# Surrogate-model predictions for real and hypothetical materials (not simulated directly)

formula  space group  case  theory  remark  result
amorphous Si-Te-S-Sb (32 at.% Te, 18 at.% S and 16 at.% Sb, balance Si)  -  -  ML-r2SCAN+rVV10  a learned potential made the glass  density 4.0 g/cm³
Pnma MoO3(100) on R-3 BaSnF6(11-20)  -  -  ML-r2SCAN+rVV10  this method failed a lab check  work of separation 0.2 J/m²
Ba3Cd4Hg2Te9  P-3m1  at 300 K  ML-r2SCAN+rVV10  -  isotopically pure lattice thermal conductivity 0.5 W/(m K)
amorphous SiAlYON (21.4 at.% Si, 12 at.% Al, 2.9 at.% Y, 60.5 at.% O and 3.2 at.% N)  -  -  ML-r²SCAN  a learned potential made the glass  estimated gap with tail states 4.1 eV
Ag4TeSeCl12  R3c  -  ML-HSE06  -  estimated band gap 2.9 eV
fluorite-structured ThO2(111)–Pt(111) interface  -  -  ML-r2SCAN+rVV10 with HSE06 band edges  -  electron barrier 3.3 eV
RbSH  R3m  -  ML-HSE06  -  estimated band gap 4.4 eV
Cd6Al2S  Immm  (100) surface  ML-r²SCAN  -  work function 4.1 eV
TaAg2  P4/nmm  (001) surface  ML-r²SCAN  -  work function 3.9 eV
amorphous indium tellurium zirconium oxide (In0.76Te0.14Zr0.1O1.62)  -  -  ML-r²SCAN  a learned potential made the glass  static dielectric constant 17
LaRu2Sn2  Fddd  -  ML-r²SCAN  -  bulk modulus 104 GPa
Ca3SiO  Pnma  Si vacancy  ML-HSE06  further charges may be stable  transition level above valence band (+1/0) 0.6 eV
BaBi2S4  Pnma  -  ML-r²SCAN  -  mean linear thermal expansion at 300 K 16 ppm/K
film of Au3Pt on a-ZrO2, with 2 O/nm² at the interface  -  -  ML-r²SCAN  a learned potential made the glass  unrelaxed work of separation 1.8 J/m²
Mn4Au2CAs  P-3m1  -  ML-r²SCAN  -  plasma frequency 2.9 eV
Y3O4F  C2/m  -  ML-r2SCAN and HSE06  -  static permittivity 17